| crystal | space group | functional | unscreened Drude plasma frequency ħω_p [eV] |
|---|---|---|---|
| Cr2Au4InLa | R-3m | ML-r²SCAN | 3.78 |
| Ni14GeAs | R-3m | ML-r²SCAN | 3.68 |